Output of a DFT surrogate for real and hypothetical materials (not first-principles results):

| formula | theory | remark | result |
|---|---|---|---|
| In0.25Al0.1875Ga0.5625As–In0.1875Ga0.8125As0.6875P0.3125 heterointerface on ZnSe(001) | ML-HSE06 + SOC | this method failed a lab check | valence band lineup (In0.25Al0.1875Ga0.5625As measured from In0.1875Ga0.8125As0.6875P0.3125) 0.08 eV |
| AlP1−xSbx (x = 0.75)–AlAs1−xSbx (x = 0.625) heterointerface on GaSb(110) | ML-HSE06 + SOC | this method failed a lab check | valence band lineup (AlP0.25Sb0.75 measured from AlAs0.375Sb0.625) 0.03 eV |
| In0.375Ga0.625As0.8125Sb0.1875–MgS heterointerface on InP(001) | ML-HSE06 + SOC | this method failed a lab check | valence band lineup (In0.375Ga0.625As0.8125Sb0.1875 measured from MgS) 2.40 eV |
| InxAl1−xP (x = 0.625)–In0.5Al0.5As0.25P0.75 heterointerface on InP(001) | ML-HSE06 + SOC | this method failed a lab check | valence band lineup (In0.625Al0.375P measured from In0.5Al0.5As0.25P0.75) -0.05 eV |
| InxGa1−xAs (x = 0.25)–InxAl1−xAs (x = 0.625) heterointerface on InP(001) | ML-HSE06 + SOC | this method failed a lab check | valence band lineup (In0.25Ga0.75As measured from In0.625Al0.375As) 0.26 eV |
| InxGa1−xAs (x = 0.9375)–GaAs1−xSbx (x = 0.5625) heterointerface on InP(001) | ML-HSE06 + SOC | this method failed a lab check | valence band lineup (In0.9375Ga0.0625As measured from GaAs0.4375Sb0.5625) -0.30 eV |
| InxGa1−xAs (x = 0.625)–InxGa1−xSb (x = 0.25) heterointerface on In0.25Ga0.75Sb(001) | ML-HSE06 + SOC | this method failed a lab check | valence band lineup (In0.625Ga0.375As measured from In0.25Ga0.75Sb) -0.34 eV |
| HgxMg1−xSe (x = 0.125)–CdxMg1−xSe (x = 0.6875) heterointerface on Hg0.25Mg0.75Se(001) | ML-HSE06 + SOC | this method failed a lab check | valence band lineup (Hg0.125Mg0.875Se measured from Cd0.6875Mg0.3125Se) -0.35 eV |
| In0.125Al0.8125Ga0.0625N–In0.25Al0.375Ga0.375N heterointerface on ZnO(0001) | ML-HSE06 + SOC | this method failed a lab check | valence band lineup (In0.125Al0.8125Ga0.0625N measured from In0.25Al0.375Ga0.375N) -0.34 eV |
| Hg0.6875Mg0.3125Se/Al0.6875Ga0.3125As on GaAs(001) | ML-HSE06 + SOC | this method failed a lab check | valence band lineup (Hg0.6875Mg0.3125Se measured from Al0.6875Ga0.3125As) -0.03 eV |
| ZnxCd1−xSe (x = 0.25)–ZnTe heterointerface on Zn0.25Cd0.75Se(001) | ML-HSE06 + SOC | this method failed a lab check | valence band lineup (Zn0.25Cd0.75Se measured from ZnTe) -0.87 eV |
| InP–In0.4375Al0.1875Ga0.375As heterointerface on InAs0.9375Sb0.0625(001) | ML-HSE06 + SOC | this method failed a lab check | valence band lineup (InP measured from In0.4375Al0.1875Ga0.375As) -0.33 eV |
| AlxGa1−xN (x = 0.6875)–In0.1875Al0.375Ga0.4375N heterointerface on GaN(0001) | ML-HSE06 + SOC | this method failed a lab check | valence band lineup (Al0.6875Ga0.3125N measured from In0.1875Al0.375Ga0.4375N) -0.35 eV |
| ZnSe/MgS0.875Te0.125 on InP(001) | ML-HSE06 + SOC | this method failed a lab check | valence band lineup (ZnSe measured from MgS0.875Te0.125) 0.71 eV |
| AlAs/AlAs0.6875P0.3125 on GaAs(001) | ML-HSE06 + SOC | this method failed a lab check | valence band lineup (AlAs measured from AlAs0.6875P0.3125) 0.11 eV |
| Si1−xGex (x = 0.1875)–GaAs1−xSbx (x = 0.375) heterointerface on Si(110) | ML-HSE06 + SOC | this method failed a lab check | valence band lineup (Si0.8125Ge0.1875 measured from GaAs0.625Sb0.375) -0.84 eV |
| InP–Zn0.3125Cd0.1875Mg0.5Se heterointerface on In0.625Al0.375As(001) | ML-HSE06 + SOC | this method failed a lab check | valence band lineup (InP measured from Zn0.3125Cd0.1875Mg0.5Se) 0.82 eV |
| GaAs0.9375P0.0625/GaAs on Si0.95Ge0.05(110) | ML-HSE06 + SOC | this method failed a lab check | valence band lineup (GaAs0.9375P0.0625 measured from GaAs) -0.03 eV |
| Si1−xGex (x = 0.90625)–Si1−xSnx (x = 0.0625) heterointerface on Si0.75Ge0.25(001) | ML-HSE06 + SOC | this method failed a lab check | valence band lineup (Si0.09375Ge0.90625 measured from Si0.9375Sn0.0625) 0.70 eV |
| In0.5Al0.1875Ga0.3125As–InxAl1−xAs (x = 0.6875) heterointerface on InP(001) | ML-HSE06 + SOC | this method failed a lab check | valence band lineup (In0.5Al0.1875Ga0.3125As measured from In0.6875Al0.3125As) 0.01 eV |
| Al0.5Ga0.5As0.0625P0.9375–In0.125Al0.0625Ga0.8125As0.1875P0.8125 heterointerface on In0.125Ga0.875As(001) | ML-HSE06 + SOC | this method failed a lab check | valence band lineup (Al0.5Ga0.5As0.0625P0.9375 measured from In0.125Al0.0625Ga0.8125As0.1875P0.8125) -0.25 eV |
| CdSe–Zn0.25Mg0.75Se0.0625Te0.9375 heterointerface on Ge(110) | ML-HSE06 + SOC | this method failed a lab check | valence band lineup (CdSe measured from Zn0.25Mg0.75Se0.0625Te0.9375) -0.48 eV |
| InxGa1−xN (x = 0.125)–In0.25Al0.6875Ga0.0625N heterointerface on AlN(0001) | ML-HSE06 + SOC | this method failed a lab check | valence band lineup (In0.125Ga0.875N measured from In0.25Al0.6875Ga0.0625N) 0.33 eV |
| MgSe1−xTex (x = 0.25)–InxAl1−xAs (x = 0.9375) heterointerface on InAs(001) | ML-HSE06 + SOC | this method failed a lab check | valence band lineup (MgSe0.75Te0.25 measured from In0.9375Al0.0625As) -1.17 eV |
| Si1−xGex (x = 0.1875)–Si1−xGex (x = 0.53125) heterointerface on Ge(001) | ML-HSE06 + SOC | this method failed a lab check | valence band lineup (Si0.8125Ge0.1875 measured from Si0.46875Ge0.53125) -0.16 eV |
| Si1−xSnx (x = 0.03125)–Al0.1875Ga0.8125As0.9375Sb0.0625 heterointerface on Si(001) | ML-HSE06 + SOC | this method failed a lab check | valence band lineup (Si0.96875Sn0.03125 measured from Al0.1875Ga0.8125As0.9375Sb0.0625) -0.40 eV |
| InAs–InxGa1−xP (x = 0.875) heterointerface on InAs(001) | ML-HSE06 + SOC | this method failed a lab check | valence band lineup (InAs measured from In0.875Ga0.125P) 0.18 eV |
| AlxGa1−xSb (x = 0.0625)–GaAs1−xSbx (x = 0.25) heterointerface on InP(001) | ML-HSE06 + SOC | this method failed a lab check | valence band lineup (Al0.0625Ga0.9375Sb measured from GaAs0.75Sb0.25) 0.50 eV |
| Si1−xGex (x = 0.5625)–ZnSe1−xTex (x = 0.1875) heterointerface on Si0.375Ge0.625(001) | ML-HSE06 + SOC | this method failed a lab check | valence band lineup (Si0.4375Ge0.5625 measured from ZnSe0.8125Te0.1875) 0.73 eV |
| Si0.21875Ge0.6875Sn0.09375–Si1−xGex (x = 0.96875) heterointerface on Si0.875Sn0.125(110) | ML-HSE06 + SOC | this method failed a lab check | valence band lineup (Si0.21875Ge0.6875Sn0.09375 measured from Si0.03125Ge0.96875) 0.04 eV |
| In0.5Ga0.5As0.0625Sb0.9375/In0.0625Ga0.9375Sb on InP(001) | ML-HSE06 + SOC | this method failed a lab check | valence band lineup (In0.5Ga0.5As0.0625Sb0.9375 measured from In0.0625Ga0.9375Sb) 0.10 eV |
| GaSb–AlAs1−xSbx (x = 0.375) heterointerface on InAs(001) | ML-HSE06 + SOC | this method failed a lab check | valence band lineup (GaSb measured from AlAs0.625Sb0.375) 0.63 eV |